Estimates, from a fitted model

Columns: ML-estimated volume per atom [Å³]; ML-estimated Youngs modulus [GPa]
OsSnSr 25.0 93
CeZnAu 22.2 69
Ibam Hg2IO3F 17.20 38.6
R-3 Cs6MnAgBr3O3 32.5 23.3
P-1 Fe2Te4BrO12 14.84 76
Sr7N2S2F3 21.2 94
KC3 18.74 31.8
Ba4Bi6S13 27.7 52
WAl2O5 9.66 330
SbSeCl3F6 20.6 15.5
K3Rb10TbGe4S16 30.2 22.1
InHoPb 26.1 72
C4H10Br3NZr 13.25 15.2
P212121 DyCoH3SO7 10.32 81
IO8F4 14.34 20.8
Ta9Zn12O20F29 12.09 118